ML-r2SCAN with HSE06 band edges predicts that a native hafnium interstitial in Hf2Se6Th [P-31m] (remark: further charges may be stable) has an E(0/1+) - E_VBM of 1.7 eV.

ML-r²SCAN gives CdF6K2Tl2 [C2/m] an estimated band gap of 3.9 eV.

ML-r2SCAN+rVV10 with HSE06 band edges predicts that a nitrogen-for-sulfur substitution in stannite Ag2CdS4Sn (at the chemical potential limit most favorable to the defect) (remark: further charges may be stable) has a formation energy with the Fermi level at midgap of 3.6 eV.

ML-GGA-PBEsol predicts that Co4GaGeRu2 [P4/mmm] has a room-temperature resistivity of 21 uOhm cm.

ML-r²SCAN predicts that Al3BiO6 [Pna21] has a B_0 of 148 GPa.

ML-HSE predicts that Al0.48Y0.18Sc0.18Ge0.16O1.58 glass (remark: a learned potential made the glass) has an estimated E_g including tail states of 5.2 eV.

ML-r2SCAN+rVV10 with HSE06 band edges gives SnS2(0001) on GaAs(100), coincidence cell 4 a barrier height for holes going from the film to the substrate of -1.9 eV.

ML-r2SCAN+U predicts that LiCoPaO4 [Imma] has an electron effective mass of 12 m_e.

ML-r2SCAN+rVV10 predicts that the (010) Ga16Ni7PtS32 surface [C2/m] has an ionisation energy of 5.2 eV.

ML-HSE06+SOC gives the AlSb–Ga0.75In0.25Sb heterointerface grown on GaSb(001) (remark: this method failed a lab check) a barrier height for electrons going from the first layer to the second layer of -0.5 eV.

ML-r2SCAN+rVV10 with HSE06 band edges predicts that the rutile-type GeO2(101)/Pd(001) interface has a φ_Bn of 1.0 eV.

ML-r2SCAN+rVV10 with HSE06 band edges predicts that ML α-In2Se3 (octahedral In down)/PdBi2 (remark: this method failed a lab check) has a φ_Bn of -0.5 eV.

ML-r2SCAN+rVV10 gives Fd-3m HfW2(100) on P4mm BaTiO3(100), fit 3 (remark: this method failed a lab check) a work of separation (WoS) of 3.4 J/m².

ML-r2SCAN+rVV10 with HSE06 band edges predicts that an indium-for-cadmium substitution in BeCd3Te4 [P-43m] (remark: further charges may be stable) has an E(0/1+) - E_VBM of 1.8 eV.

an ML model of a dielectric-dependent hybrid+SOC predicts that the β-Ga1.5In0.5O3–β-Ga1.75In0.25O3 heterointerface grown on β-Al2O3(010) (remark: this method failed a lab check) has a barrier height for holes going from the first layer to the second layer of 0.1 eV.

ML-r2SCAN+rVV10 predicts that ML InSe/As(01-12) has an unrelaxed work of separation W_sep of 0.3 J/m².